About these data: all values are estimated by a machine-learned model of the named method and are neither calculated nor measured. Some random noise has been added.

With ML-predicted HSE06, the defect binding energy (pair and separate parts all uncharged, positive means bound) for an interstitial F atom and S at a site normally held by Ge on neighbouring sites in SiGe is about 2.25 eV.
According to ML-predicted HSE06, the pair binding energy (energy of the isolated neutral defects minus that of the neutral pair) for a single Pd atom replacing Si with C at an interstitial site as its nearest neighbour in SiGe (F-43m) equals 1.48 eV.
Note on substitutional As placed at the Er5Si3-on-Ge(111) interface (remark: an idealized interface): interface segregation energy with ML-predicted r2SCAN is -1.9 eV.
What does ML-predicted HSE06 give for the incremental interstitial binding energy of N at an interstitial site trapped by a dopant-vacancy complex of composition Zn3V in silicon (remark: all defects neutral)? about 3.2 eV.
Q: What is the ML-predicted r2SCAN interfacial work of separation (both surfaces relaxed, impurity retained by the one that binds it more strongly) for the Au(111)-on-PdCoO2(01-12) (delafossite structure) interface carrying H at a coverage of 1/2 ML (remark: not checked against measurements)? A: 0.6 J/m2.
ML-predicted r2SCAN predicts the best-site segregation energy for an interstitial Hf atom at the Cr3Ga/Si(110) interface (remark: an idealized interface) to be -4.1 eV.
Here the pair stabilization energy (energy saved by combining two neutral defects into a neutral complex) for monolayer MoS2 with the Be-on-Mo substitution sitting right next to one Na atom adsorbed on the sheet is given by ML-predicted HSE06 as 1.89 eV.
Based on ML-predicted HSE06, the pairwise binding energy for the nearest-neighbour pair of a single Zr adatom and one Ni atom in place of a host W atom in monolayer WSe2 (remark: all defects neutral) is estimated at about 4.56 eV.
The short answer is that the ML-predicted r2SCAN segregation energy (minimum dopant energy over interface sites minus its energy within the semiconductor) for Ga substituting for Si at the interface of amorphous Al2Ti2O7 on Si(001) (remark: an idealized interface; a learned potential made the glass) is about 0.00 eV.
For a single Al atom replacing Si sitting between the WNi4 (relaxed from COD 1523560) film and the Si(110) surface (remark: an idealized interface), the ML-predicted r2SCAN segregation energy (final minus initial energy as the dopant leaves the semiconductor interior for the best interface site) is -0.80 eV.
For reference, the ML-predicted r2SCAN segregation energy per dopant atom for H at an interstitial site at the buried interface of amorphous Zr0.7La0.3O1.85-covered Si(001) (remark: an idealized interface; a learned potential made the glass) is -0.8 eV.
At the ML-predicted r2SCAN+rVV10 level, the impurity-modified work of separation for Sb(0001) bonded to ε-TaN-type TaN(10-11) with an amount of S equivalent to 2.14 ML in between (remark: this method has passed no lab check, and failed one on pairs that react) is 0.7 J/m².
Density functional theory with ML-predicted r2SCAN+rVV10 puts the film-substrate work of separation (including relaxation, with the impurity remaining on the surface where it is more stable) for a film of Ir(001) on Ta3N5(011) (pseudobrookite structure) with an amount of P equivalent to 1 ML at the interface (remark: this method failed its lab check) at 1.05 J/m².
Q: What is the ML-predicted HSE06 pairwise binding energy for Cl substituting for Te next to La substituting for Cd in zinc-blende CdTe (remark: all defects neutral)? A: 0.3 eV.
The ML-predicted r2SCAN functional places the relaxed adhesion energy (work per area to split the interface, minimized over which surface keeps the impurity) for Bi(0001) on B-type pentoxide-type Nb2O5(111) with C at a coverage of 1.83 ML between them (remark: not checked against measurements) at 0.4 J/m².
For an extra Co atom between lattice sites at the interface between Ta5Sb4 and Ge(111) (remark: an idealized interface), the ML-predicted r2SCAN segregation energy per dopant atom is -2.1 eV.
Result for an overlayer of Au(111) on CoSi(110) (FeSi structure) with S impurities at 8.6e14 cm⁻² at the buried interface (remark: this method has passed no lab check, and failed one on pairs that react), ML-predicted r2SCAN+rVV10 level, work of separation: 0.77 J/m².
